Neural-network predictions for real and hypothetical materials:

When orthorhombic Sn₂NiIrGa₄ (Amm2) is calculated with ML-DFT (r2SCAN), the lowest plasmon energy is 15.6 eV.

We ran ML-hybrid DFT (HSE06) on orthorhombic ZnCo₇Br₁₄F₂ (Pnma) and found that its αe is 54.2 Å³ per formula unit.

When tetragonal Cu₁₂ScGe₃ (P4/mmm) is calculated with ML-DFT (r2SCAN), the average interband ε₂ between 800 and 2500 nm is 48.7.

When Bi2SeS2 (R3m) is calculated with ML-DFT (r2SCAN), the tensile modulus is 45.8 GPa.